Estimated by a model fitted to DFT

Q: What does ML-r2SCAN+rVV10 give for hexagonal NbN (101̄0)/TiSi₂ (111) (Fddd)?
A: The work of interfacial separation is 1.65 J/m2.

Q: What does ML-r2SCAN+rVV10 give for Fm-3m Cs2SnCl6(111) on Fm-3m Cs2PbCl6(111)?
A: The work of interfacial separation is 0.32 J/m2.

Q: What does ML-r2SCAN+rVV10 give for tetragonal Hf₂Ge (101)/hexagonal Ru₂B₃ (101̄2)?
A: The work of interfacial separation is 4.45 J/m2.

Q: What does ML-r2SCAN+rVV10 give for orthorhombic CrB₄ (101)/cubic Si (110) (remark: this method failed a lab check: work of separation)?
A: The work of interfacial separation is 2.63 J/m2.

Q: What does ML-r2SCAN+rVV10 give for R-3m Bi2Te3(0001) on Fm-3m CdF2(111)?
A: The work of interfacial separation is 0.28 J/m2.

Task: estimate the ML-r2SCAN+rVV10 result for Cmcm YSi(001) on P4/nmm BaHfN2(001) (remark: this method failed a lab check: work of separation).
Answer: work of interfacial separation 1.07 J/m2

Q: What does ML-r2SCAN+rVV10 give for cubic Li (110)/monoclinic ZnV₂O₆ (101̄) (remark: this method failed a lab check: work of separation)?
A: The work of interfacial separation is 2.81 J/m2.

Task: estimate the ML-r2SCAN+rVV10 result for cubic TiTc (111)/orthorhombic CaTiO₃ (010) (remark: this method failed a lab check: work of separation).
Answer: work of interfacial separation 2.8 J/m2

Task: estimate the ML-r2SCAN+rVV10 result for cubic PaN (111)/cubic Si (111) (remark: this method failed a lab check: work of separation).
Answer: work of interfacial separation 3.12 J/m2

Q: What does ML-r2SCAN+rVV10 give for P63/mmc Ti2AlN(0001) on Pm-3m LaPb3(110)?
A: The work of interfacial separation is 2.75 J/m2.

Q: What does ML-r2SCAN+rVV10 give for rhombohedral PdCoO₂ (011̄2)/tetragonal VNi₃ (112)?
A: The work of interfacial separation is 3.2 J/m2.

Q: What does ML-r2SCAN+rVV10 give for tetragonal ZrAl₃ (101)/orthorhombic PtGe₂ (110)?
A: The work of interfacial separation is 2.49 J/m2.

Task: estimate the ML-r2SCAN+rVV10 result for cubic ZnTe (111)A/orthorhombic CsO (010).
Answer: work of interfacial separation 0.66 J/m2

Task: estimate the ML-r2SCAN+rVV10 result for P-6m2 WN(0001) on Cmcm Pd3Te2(010).
Answer: work of interfacial separation 2.99 J/m2

Task: estimate the ML-r2SCAN+rVV10 result for tetragonal AgAlSe₂ (101)/tetragonal CuInTe₂ (001).
Answer: work of interfacial separation 0.63 J/m2

Task: estimate the ML-r2SCAN+rVV10 result for tetragonal V₅Si₃ (100)/tetragonal SrNb₄O₆ (001).
Answer: work of interfacial separation 2.2 J/m2

Task: estimate the ML-r2SCAN+rVV10 result for P63/mmc NiSb(0001) on F-43m InSb(110) (remark: this method failed a lab check: work of separation).
Answer: work of interfacial separation 1.85 J/m2

Q: What does ML-r2SCAN+rVV10 give for the MgSiN₂ (100)/Ta (110) interface (remark: this method failed its lab check)?
A: The work of separation (WoS) is 2.73 J/m2.

Task: estimate the ML-r2SCAN+rVV10 result for orthorhombic Ru₂Si (100)/cubic KZnF₃ (110) (remark: this method failed a lab check: work of separation).
Answer: work of interfacial separation 0.92 J/m2

Q: What does ML-r2SCAN+rVV10 give for tetragonal Co₂B (101)/monoclinic TiS₃ (101̄) (remark: this method failed a lab check: work of separation)?
A: The work of interfacial separation is 1.94 J/m2.

Task: estimate the ML-r2SCAN+rVV10 result for cubic ScS (100)/orthorhombic Bi₂Al₄O₉ (010) (remark: this method failed a lab check: work of separation).
Answer: work of interfacial separation 0.54 J/m2

Q: What does ML-r2SCAN+rVV10 give for cubic PdAs₂ (100)/cubic YAg (110)?
A: The work of interfacial separation is 2.57 J/m2.

Task: estimate the ML-r2SCAN+rVV10 result for cubic VIr₃ (110)/cubic PrHg (111).
Answer: work of interfacial separation 3.76 J/m2

Q: What does ML-r2SCAN+rVV10 give for cubic ZnSe (110)/monoclinic HgCdO₂ (111̄)?
A: The work of interfacial separation is 0.64 J/m2.